Estimates, from a fitted model

For each compound: ML-estimated Debye temperature [K]; ML-estimated bulk modulus [GPa]; ML-estimated melting temperature [K]
Ga0.11Ge6.89Re3 430, 176, 1600
CeNiN2 430, 164, 1900
CsBaP3C3 (Fm-3m) 170, 18.7, 910
LaGeAsNi2 330, 113, 1600
SrCu1.86P0.6As1.4 270, 68, 1300
BaSbI 160, 28.3, 1200
LaSiAg 290, 78, 1600
Nb0.65Ta0.35Se2 210, 48.2, 1600